Surrogate-model predictions

formula & symmetry & system & method & remark & result \\
\hline
zincblende InP & - & Ge_In-N_P associate & ML-HSE06 & - & binding energy (positive if they attract) (Ge_In(+1) + N_P(0) + 2 e⁻ → Ge_In–N_P(-1)) -0.09 eV \\
ordered Hf0.5Zr0.5O2 & Pc & Fe_Zr-Na_i associate, alloy with ordered site occupancy & surrogate HSE06 & shallow levels aren't counted & transition level above valence band (0/-1) 2.95 eV \\
rocksalt ZrN & Fm-3m & vacancy-assisted diffusion of substitutional cadmium on zirconium sites & surrogate r2SCAN & - & migration barrier 3.48 eV \\
HfSiO4 & I41/amd & B on Hf's site next to La on Si's site & surrogate HSE06 & - & binding energy (positive if they attract) (B_Hf(+1) + La_Si(+1) → B_Hf–La_Si(+2)) 2.38 eV \\
monoclinic HfO2 & P2_1/c & N_i-N_i associate & estimated HSE06 & shallow levels aren't counted & transition level above valence band (+2/0) 2.35 eV \\
cubic Y2O3 & Ia-3 & Mg_Y-N_O associate & ML-HSE06 & - & binding energy (positive if they attract) (Mg_Y(-1) + N_O(+3) → Mg_Y–N_O(+2)) 2.27 eV \\
4H-SiC & - & Al_Si-F_i associate & surrogate HSE06 & - & binding energy (positive if they attract) (Al_Si(-1) + F_i(+1) → Al_Si–F_i(0)) 1.04 eV \\
alpha-Al2O3 & R-3c & Cu_Al-W_Al associate & surrogate HSE06 & - & binding energy (positive if they attract) (Cu_Al(-1) + W_Al(+3) → Cu_Al–W_Al(+2)) 1.56 eV \\
wurtzite ZnO & P6_3mc & C_i-H_i associate & ML-estimated HSE06 & shallow levels aren't counted & transition level above valence band (+2/+1) 0.78 eV \\
c-Si & - & Pd_Si-Pt_Si associate & ML-HSE06 & shallow levels aren't counted & transition level above valence band (+2/+1) 0.06 eV \\
TiO2 & I41/amd & Ni migration by the interstitial mechanism, anatase, charge +3 & estimated r2SCAN & - & migration barrier 0.86 eV \\
2H-WSe2 & - & F_Se-Li_W associate & ML-estimated HSE06 & shallow levels aren't counted & transition level above valence band (-2/-3) 1.19 eV \\
α-quartz SiO2 & - & Ag_Si-B_Si associate & estimated HSE06 & - & binding energy (positive if they attract) (Ag_Si(+1) + B_Si(0) → Ag_Si–B_Si(+1)) 1.37 eV \\
diamond-cubic C & Fd-3m & vacancy-assisted diffusion of substitutional arsenic on carbon sites, -1 charge state & estimated r2SCAN & - & migration barrier 8.43 eV \\
B1 MgO & - & Zr_Mg-Be_i associate & ML-estimated HSE06 & - & binding energy (positive if they attract) (between neutral defects) 0.89 eV \\
orthorhombic Si2N2O & Cmc2_1 & migration of the palladium interstitial, +2 charge state & ML-r2SCAN & - & migration barrier 0.54 eV \\
zinc-blende CdTe & F-43m & Br on Te's site next to interstitial N & ML-predicted HSE06 & shallow levels aren't counted & transition level above valence band (+1/0) 0.2 eV \\
wurtzite GaN & P6_3mc & C_N-La_Ga associate & surrogate HSE06 & shallow levels aren't counted & transition level above valence band (0/-1) 1.55 eV \\
β-Si3N4 & P6_3/m & Ga_Si-Zr_Si associate & ML-estimated HSE06 & - & binding energy (positive if they attract) (between neutral defects) 0.08 eV \\
β-Ga2O3 & C2/m & migration of the bismuth interstitial, +1 charge state & ML-HSE06 & - & migration barrier 0.88 eV \\
zinc-blende SiGe & F-43m & Se on Si's site next to a vacancy of Ge, an ordered alloy & surrogate HSE06 & shallow levels aren't counted & transition level above valence band (-1/-2) 0.95 eV \\
w-AlN & - & P_N-Li_i associate & ML-HSE06 & - & binding energy (positive if they attract) (Fermi level at the valence band's top) -0.73 eV \\
hexagonal La2O3 & - & Sc_La-La_i associate & surrogate HSE06 & shallow levels aren't counted & transition level below conduction band (+2/+1) 1.01 eV \\
ceria (CeO2) & Fm-3m & Fe on Ce's site next to Si on Ce's site & ML-estimated HSE06 & - & binding energy (positive if they attract) (Fe_Ce(+2) + Si_Ce(+1) → Fe_Ce–Si_Ce(+3)) 0.28 eV \\
rutile GeO2 & P42/mnm & Cd on Ge's site next to interstitial Li & estimated HSE06 & shallow levels aren't counted & transition level above valence band (+1/0) 0.49 eV \\
hexagonal BN & - & C_B-Mo_B associate & ML-HSE06 & - & binding energy (positive if they attract) (C_B(+1) + Mo_B(0) → C_B–Mo_B(+1)) 0.72 eV \\
zincblende AlAs & F-43m & migration of the tin interstitial, +4 charge state & ML-estimated r2SCAN & - & migration barrier 2.12 eV \\
ZnSe & F-43m & Hf migration by the vacancy mechanism, zinc-blende, on Zn's site, paired with a vacancy of Zn, charge 0 & ML-estimated r2SCAN & - & migration barrier 1.63 eV \\
diamond-cubic Ge & Fd-3m & In_Ge-Cr_i associate & estimated HSE06 & shallow levels aren't counted & transition level above valence band (+1/0) 0.41 eV \\
monoclinic ZrO2 & P21/c & Ga on Zr's site next to W on Zr's site & ML-predicted HSE06 & shallow levels aren't counted & transition level above valence band (-1/-2) 4.96 eV \\
bulk 2H-WS2 & P6_3/mmc & migration of the chlorine interstitial, +1 charge state & ML-estimated HSE06 & - & migration barrier 0.66 eV \\
orthorhombic NiSi & Pnma & vacancy-assisted diffusion of substitutional palladium on silicon sites & ML-r2SCAN & - & migration barrier 1.75 eV \\